| Formula | Symmetry | System | Functional | Result |
|---|---|---|---|---|
| tetragonal CuInPbSe4 | I-4 | - | ML-HSE06 | electronic permittivity 9.9 |
| CaNiMg2 | Cmcm | (100) surface | ML-r2SCAN | surface energy 0.85 J/m2 |